README: all listed values are machine-learned estimates of what the stated method would give and should not be cited as calculations or measurements. Some random noise has been added.

Modelling a manganese interstitial complexed with a vanadium interstitial in silicon with estimated DFT-HSE06, one finds that the E_b for neutral pair from neutral constituents (positive if bound) is about 1.45 eV.
Our estimated DFT-r2SCAN estimate of the impurity-modified work of separation for the Ta(110)/TiN(110) interface with P impurities at 6.8e14 cm⁻² (remark: not checked against measurements) is 1.9 J/m^2.
[estimated r²SCAN+rVV10] The work of separation (relaxed separated slabs minus the joined interface, per unit area, with the impurity on its preferred side) for an overlayer of CuAu(101) on Zr-terminated ZrB₂(0001) with a sheet density of 1.2e15 N atoms per cm² at the buried interface (remark: this method has passed no lab check, and failed one on pairs that react) is 1.8 J/m^2.
The estimated r²SCAN+rVV10 functional places the separation energy per unit area (after relaxation, impurity kept on the side that minimizes the energy) for a film of Ba(110) on Ta₂Si(112) with S at 1.56 monolayer coverage at the interface (remark: this method has passed no lab check, and failed one on pairs that react) at about 1.1 J/m^2.
In this work, the interstitial trapping energy (energy before capture minus energy after, neutral charge states throughout) for the Li_i defect attached to a single S4V defect in Ge at the estimated DFT-HSE06 level is 1.6 eV.
Estimated DFT-r2SCAN segregation energy (dopant energy at the best interface site minus that inside the semiconductor) for the Co interstitial at the interface between Mg and Si(100) (remark: an idealized interface): about -2.57 eV.
